Estimated by a model fitted to DFT

ZrTe2 (0001) [P-3m1]/Pd (110) [Fm-3m] by ML-r2SCAN+rVV10 -> interface separation energy 1.66 J/m2